Estimates, from a fitted model

# ML-estimated E_g [eV]; ML-estimated mean atomic volume [Å³ per atom]
Mn4.5Fe0.5O8 = 1.55 10.34
Cu6 O16 Sr5 Ta2 = 1.67 12.62
In0.6Al1.4GeSe = 1.54 24.9
RbInV0.04Te2.96O8 = 3.82 17.23
La1.88Nd0.12MoO6 (I-42m) = 3.65 15.21
Cd3 Cl6 I1 K1 = 4.20 28.0
Nd2HfS1.25Se3.75 = 1.08 23.3
Cu1 Fe4 S8 Zn1 = 0.61 17.04
Bi4 Gd3 Te12 Tl3 = 0.29 33.7
CsGa3P2Se10 = 2.44 28.0
CaCd1.6Zn0.4As2 = 0.92 23.3
Ba9 La3 Mo2 P13 = 0.49 28.7
Ba1 Li2 O4 Sn1 (I-42m) = 4.27 13.56
YP2 = 0.87 20.0
Ba2 Cu3 Na1 Se5 = 0.42 23.9
K1 Nd1 S4 Sn1 = 2.54 27.3
Lu1 Mo2 O8 Rb1 (P-3m1) = 3.99 17.84
Cd3 S6 Sc2 Se2 Si1 = 2.39 22.7
Br6 Cs2 Na1 Sm1 = 5.11 37.0
Na4Cd0.72Zn0.28P2 = 1.54 26.0
Br3 Ca1 Rb1 (Cmcm) = 6.42 34.7
In2Te2.9Se0.1 = 1.03 35.2
Ba3B1.94Sb0.06S6 = 3.08 25.4
In3 Nd1 Te6 = 0.65 32.6
Ge0.95P0.05 = 0.67 22.4
Zr0.75Ti0.25S3 = 1.59 20.1
Na2CdGe0.44Sn1.56Se6 = 2.11 29.0
Hg2 Se4 Si1 = 1.61 25.6
Be5 Ca2 Li1 N5 = 3.37 10.16
Cs1 Na1 O3 P1 = 6.24 16.30
B1 K3 P3 Sc1 = 1.77 27.0
F1 S1 Sr1 V1 = 1.03 17.58